Rough figures, taken from calculations and perturbed at random.

For Y dissolved in Ru at 700 K, we find the approximate r2SCAN segregation energy at the most favorable site to be about -1.61 eV.
If approximate r2SCAN is used for Al dissolved in Pt at 750 K, the resulting segregation energy at the most favorable site is about -0.3 eV.
The approximate r2SCAN result for the segregation energy at the most favorable site of Os dissolved in Ir at 400 K is about -0.20 eV.
With approximate r2SCAN, the segregation energy at the most favorable site for Os dissolved in Rh at 550 K is about -0.13 eV.
In approximate r2SCAN, the segregation energy at the most favorable site associated with Pb dissolved in Ta at 700 K is -0.28 eV.
The approximate r2SCAN functional places the segregation energy at the most favorable site for F in Co at 700 K at -1.72 eV.
In approximate r2SCAN, the segregation energy at the most favorable site associated with Rh dissolved in Co at 700 K is -0.79 eV.
The approximate r2SCAN result for the segregation energy at the most favorable site of N dissolved in Ta at 600 K is -0.7 eV.
In approximate r2SCAN, the segregation energy at the most favorable site associated with H dissolved in Cu at 850 K is about -0.3 eV.
The segregation energy at the most favorable site obtained with approximate r2SCAN for Bi dissolved in Ti at 450 K is about -0.49 eV.
Result for Re in Ta at 700 K, approximate r2SCAN level, segregation energy at the most favorable site: -0.14 eV.
With approximate r2SCAN, the segregation energy at the most favorable site for vanadium in Ir at 850 K is about -0.3 eV.
Approximate r2SCAN segregation energy at the most favorable site for Au dissolved in Ta at 650 K: -0.25 eV.
Turning to Cd solute in hcp Co at 400 K, the approximate r2SCAN segregation energy at the most favorable site amounts to about -0.9 eV.
Evaluating the segregation energy at the most favorable site for O in Ir at 800 K with approximate r2SCAN gives about -1.7 eV.
The approximate r2SCAN value of the segregation energy at the most favorable site for Li dissolved in Mo at 600 K is about -0.99 eV.
